Surrogate-model predictions

estimated HSE gives Be in an interstitial position next to a La-for-Hf substitution (Be<sub>i</sub>–La<sub>Hf</sub>) in o-hafnium dioxide (Pca2<sub>1</sub>, no. 29) (remark: shallow levels aren't counted) a double donor level (2+/+) above E<sub>v</sub> of 0.45 eV.